Learned estimates of DFT results for possibly hypothetical materials.

The (001) surface of LiCu2TaSe4 (P-42m) (from the bulk band edges) was studied in ML-HSE06 hybrid DFT, where its ionization potential equals 4.60 eV.